Surrogate-model predictions

Sn (100) (I4₁/amd)/FeSe₂ (101) (Pnnm) was studied in estimated r2SCAN+rVV10 (remark: this method failed a lab check: work of separation), where its work of separation equals 1.02 J/m².
Within estimated r2SCAN+rVV10, P4/mmm TiAl(001) on P-3m1 Cs2PtC2(11-20) (remark: this method failed a lab check: work of separation) is found to have a work of separation of 1.48 J/m².
P4/mmm NbIr(110) on P63mc Ru7B3(10-10) was studied in estimated r2SCAN+rVV10, where its work of separation equals 5.18 J/m².
Ti (0001) (P6₃/mmc)/CaZn₂As₂ (101̄1) (P3̄m1) was studied in estimated r2SCAN+rVV10 (remark: this method failed a lab check: work of separation), where its work of separation equals 2.02 J/m².
Within estimated r2SCAN+rVV10, Mo₃B₂ (110) (P4/mbm)/V₃Sb (110) (Pm3̄n) is found to have a work of separation of 6.44 J/m².
P63/mmc Ti(10-11) on P4/mmm TiAl(101) was studied in estimated r2SCAN+rVV10, where its work of separation equals 3.81 J/m².
Within estimated r2SCAN+rVV10, HfN (100) (Fm3̄m)/PdSb₂ (110) (Pa3̄) is found to have a work of separation of 1.96 J/m².
Within estimated r2SCAN+rVV10, Pm-3m RuAl(110) on Pm-3m BaNbO3(111) is found to have a work of separation of 3.01 J/m².
SrMg₂Bi₂ (0001) (P3̄m1)/Ge (111) (Fd3̄m) was studied in estimated r2SCAN+rVV10, where its work of separation equals 1.16 J/m².
Within estimated r2SCAN+rVV10, TaB₂ (0001) (P6/mmm)/CuGaSe₂ (101) (I4̄2d) (remark: this method failed a lab check: work of separation) is found to have a work of separation of 2.84 J/m².
Within estimated r2SCAN+rVV10, P-6m2 MoP(0001) on Pm-3n V3Sb(111) is found to have a work of separation of 4.9 J/m².
Pnnm FeAs2(101) on Fm-3m LaN(100) was studied in estimated r2SCAN+rVV10, where its work of separation equals 1.3 J/m².
Within estimated r2SCAN+rVV10, Pnma BiF3(100) on F-43m CuI(111)B is found to have a work of separation of 0.35 J/m².
Within estimated r2SCAN+rVV10, P-6m2 TaN(11-20) on Pm-3m Ti3InN(100) is found to have a work of separation of 3.83 J/m².
Within estimated r2SCAN+rVV10, P21/c Pd7Se2(10-1) on Fd-3m La2Sn2O7(100) (remark: this method failed a lab check: work of separation) is found to have a work of separation of 1.44 J/m².
MoO₂ (010) (P2₁/c)/NbGe₂ (101̄0) (P6₂22) was studied in estimated r2SCAN+rVV10, where its work of separation equals 1.8 J/m².
Within estimated r2SCAN+rVV10, P4/mmm FeNi(001) on R-3c Ti2O3(01-12) is found to have a work of separation of 2.48 J/m².
Within estimated r2SCAN+rVV10, YAg (100) (Pm3̄m)/AgInO₂ (011̄2) (R3̄m) (remark: this method failed a lab check: work of separation) is found to have a work of separation of 4.17 J/m².
Within estimated r2SCAN+rVV10, TiGa₃ (001) (I4/mmm)/LaAlO₃ (011̄2) (R3̄c) (remark: this method failed a lab check: work of separation) is found to have a work of separation of 1.74 J/m².
Li₂ZrF₆ (101̄0) (P3̄1m)/AlGaN₂ (010) (Pmc2₁) [wurtzite (10-10)] was studied in estimated r2SCAN+rVV10, where its work of separation equals 1 J/m².
Within estimated r2SCAN+rVV10, LaPt₂ (100) (Fd3̄m)/LiCl (100) (Fm3̄m) (remark: this method failed a lab check: work of separation) is found to have a work of separation of 0.79 J/m².
MgAg (111) (Pm3̄m)/ZrMo₂ (111) (Fd3̄m) was studied in estimated r2SCAN+rVV10, where its work of separation equals 3.05 J/m².
Within estimated r2SCAN+rVV10, Nb₅Ge₃ (211) (I4/mcm)/Li (110) (Im3̄m) is found to have a work of separation of 2.03 J/m².
Within estimated r2SCAN+rVV10, SrTl (100) (Pm3̄m)/TiO₂ (100) (P4₂/mnm) (remark: this method failed a lab check: work of separation) is found to have a work of separation of 1.71 J/m².
Zr₂Si (001) (I4/mcm)/NbRh₃ (110) (Pm3̄m) was studied in estimated r2SCAN+rVV10, where its work of separation equals 4.95 J/m².
Within estimated r2SCAN+rVV10, P63/mmc NiSb(10-11) on P-3m1 Ge2Sb2Te5(0001) (remark: this method failed a lab check: work of separation) is found to have a work of separation of 1.06 J/m².
Within estimated r2SCAN+rVV10, Rh (001)/V-ended SrVO₃ (001) (cubic perovskite type) (remark: this method has passed no lab check, and failed one on pairs that react) is found to have a work of separation of 2.16 J/m².
Ta₆S (001) (C2/c)/NiGe (101) (Pnma) was studied in estimated r2SCAN+rVV10, where its work of separation equals 4.72 J/m².
R-3m Bi4Se3(0001) on P4/mbm Mo3B2(100) was studied in estimated r2SCAN+rVV10, where its work of separation equals 2.43 J/m².
Within estimated r2SCAN+rVV10, P63/mmc Ho(10-10) on P-3m1 Li2CeP2(0001) (remark: this method failed a lab check: work of separation) is found to have a work of separation of 1.64 J/m².
Ru (0001) (P6₃/mmc)/Tm (101̄1) (P6₃/mmc) was studied in estimated r2SCAN+rVV10, where its work of separation equals 4.19 J/m².
Within estimated r2SCAN+rVV10, Fm-3m PtIn2(111) on P63/mmc Hf2S(0001) is found to have a work of separation of 2.91 J/m².